I41/amd Sn(100) on R-3m CaGa2As2(11-20)
functional: ML-r2SCAN+rVV10 with HSE06 band edges
remark: this method failed a lab check
n-type SBH: 0.86 eV

hexagonal NbB2(11-20)/cubic ZnSe(110) interface
functional: ML-r2SCAN+rVV10 with HSE06 band edges
remark: this method failed a lab check
n-type SBH: 0.78 eV